melt-quenched amorphous aluminum yttrium oxide (Al<sub>0.9</sub>Y<sub>0.1</sub>O<sub>1.5</sub>)
functional: an ML model of a learned potential
mass density (ρ): 3.22 g/cm3

trigonal bismuth phosphate (10-10) on top of cubic indium phosphide (110), lattice match 2
functional: ML-r2SCAN+rVV10 with HSE06 band edges
valence band offset (BiPO<sub>4</sub> relative to InP): -2.59 eV

Ac<sub>5</sub>Bi<sub>4</sub>S<sub>9</sub> [I4/mmm, No. 139], (101) surface plane
functional: ML-r2SCAN+rVV10
work function Φ: 3.94 eV

Sn<sub>2</sub>TeWSe<sub>2</sub>S<sub>15</sub> [Fmm2, No. 42]
functional: ML-DFT-r2SCAN
electronic dielectric constant: 6.07

melt-quenched amorphous Ta-Al-O-N (cation ratio Ta:Al = 94:6, N/(N+O) = 0.25)
functional: ML-DFT-r2SCAN
remark: a learned potential made the glass
static relative permittivity: 21.8

Ni<sub>2</sub>VGa [I4/mmm, No. 139], neutral vacant Ga site, Ga-rich chemical potentials
functional: ML-DFT-r2SCAN
ΔE<sub>f</sub>: 2.40 eV

CsLaY<sub>2</sub>F<sub>10</sub> [I4/mmm, No. 139]
functional: ML-r2SCAN+rVV10
average electron effective mass: 12.3 mₑ

melt-quenched amorphous TaZrGeO<sub>x</sub> (Ta:Zr:Ge = 66:18:16)
functional: ML-r2SCAN+rVV10
remark: a learned potential made the glass
E<sub>form</sub>: -2.94 eV/atom

MnC2H3VO6·2H2O [No. 14], (011) face
functional: ML-r2SCAN+U+rVV10
γ<sub>surf</sub>: 0.40 J/m2

In0.375Ga0.625As0.8125Sb0.1875/AlAs0.5625Sb0.4375 on GaAs(001)
functional: ML-HSE06+SOC
remark: this method failed a lab check
valence band offset (In<sub>0.375</sub>Ga<sub>0.625</sub>As<sub>0.8125</sub>Sb<sub>0.1875</sub> relative to AlAs<sub>0.5625</sub>Sb<sub>0.4375</sub>): 0.30 eV

tetragonal xenon difluoride (101) on top of cubic titanium nitride (100)
functional: ML-r2SCAN+rVV10
remark: this method failed a lab check
work of separation W<sub>sep</sub>: 2.75 J/m2

SnF<sub>2</sub> [C2/m, No. 12], S atom occupying a F lattice site, under the most favorable growth conditions for the defect
functional: ML-r2SCAN with HSE06 band edges
remark: further charges may be stable
formation energy with the Fermi level at midgap: 0.84 eV

Ca<sub>3</sub>Mg<sub>6</sub>Si<sub>5</sub> [P6<sub>3</sub>/m, No. 176]
functional: ML-DFT-r2SCAN
K<sub>0</sub>: 55 GPa

melt-quenched amorphous lutetium magnesium zirconium oxide (Mg/(Lu+Mg+Zr) = 0.15, Zr/(Lu+Mg+Zr) = 0.08)
functional: ML-r2SCAN+rVV10
remark: a learned potential made the glass
mass density (ρ): 8.33 g/cm3

Mn<sub>2</sub>V<sub>3</sub>Ge [P6<sub>3</sub>/mmc, No. 194]
functional: ML-DFT-r2SCAN
intrinsic resistivity at 300 K: 57 μΩ-cm

hexagonal cobalt(0001) on top of cubic strontium titanate (100)
functional: ML-r2SCAN+rVV10
remark: this method failed a lab check
work of separation W<sub>sep</sub>: 1.65 J/m2

Ta<sub>3</sub>Si [Pm-3n, No. 223]
functional: ML-r2SCAN, quasi-harmonic to first order
average linear CTE at 300 K (r2SCAN): 6.7 ppm/K

CaZn<sub>7</sub>Te<sub>8</sub> [F-43m, No. 216], pair of Zn_Ca and Ca_Zn antisite defects, charge: 0
functional: ML-r2SCAN+rVV10
E<sub>f</sub> (close antisite pair): -0.33 eV

CuCdAlTe3 [Cm], Te vacancy
functional: ML-DD-RSH-CAM
remark: further charges may be stable
acceptor ionization energy (0/-1): 1.34 eV

LiCr<sub>5</sub>Hf<sub>2</sub>(BO<sub>3</sub>)<sub>8</sub> [R-3, No. 148]
functional: ML-DFT-r2SCAN
electronic dielectric permittivity ε<sub>el</sub> (r2SCAN meta-GGA): 3.92

amorphous Al40Si26Ti23Hf11 oxide
functional: ML-r2SCAN+rVV10
remark: a learned potential made the glass
mass density (ρ): 3.83 g/cm3

BP [P63mc], Al on B's site, in the growth that favours it most
functional: ML-r2SCAN with HSE06 band edges
remark: further charges may be stable
formation energy with the Fermi level at midgap: 2.46 eV

NaInSb<sub>3</sub>As [R3, No. 146]
functional: ML-evGW0
predicted E<sub>gap</sub>: 1.01 eV

La<sub>3</sub>AgSiS<sub>7</sub> [P6<sub>3</sub>, No. 173], S antisite on the Si site
functional: ML-r2SCAN with HSE06 band edges
remark: further charges may be stable
trap level E<sub>t</sub> − E<sub>v</sub> (+1/0): 1.03 eV

orthorhombic Nd4O4SSe [Ibca], at a temperature of 300 K
functional: ML-DFT-r2SCAN
lattice thermal conductivity κ<sub>pure</sub> of isotopically pure material: 5.9 W/(m K)

Ge<sub>5</sub>Sb<sub>18</sub>Te<sub>9</sub>Se<sub>3</sub> [P3m1, No. 156]
functional: ML-r2SCAN+rVV10
formation energy: -0.07 eV/atom

MgZn<sub>24</sub>Sn<sub>7</sub>O<sub>32</sub> [Cm, No. 8]
functional: ML-DFT-HSE06
predicted E<sub>gap</sub>: 2.39 eV

LiSmHoFeO<sub>6</sub> [P-1, No. 2]
functional: ML-r2SCAN+U and HSE06
static dielectric constant: 20.9

Tl<sub>4</sub>CdV<sub>5</sub>O<sub>15</sub>Cl [P4, No. 75]
functional: ML-DFT-r2SCAN
average electron effective mass: 10.2 mₑ

germanium/Si<sub>0.5</sub>Ge<sub>0.5</sub> interface, strained to ZnSe (110)
functional: ML-HSE06+SOC
remark: this method failed a lab check
valence band offset (Ge relative to Si<sub>0.5</sub>Ge<sub>0.5</sub>): 0.33 eV

tetragonal niobium phosphide (001)/cubic gadolinium oxide (110) interface
functional: ML-r2SCAN+rVV10 with HSE06 band edges
remark: this method failed a lab check; 4f levels left out
n-type Schottky barrier: 1.29 eV

CaP2O6 [C2/c], at 300 K
functional: ML-DFT-r2SCAN
lattice thermal conductivity κ<sub>pure</sub> of isotopically pure material: 2.05 W/(m K)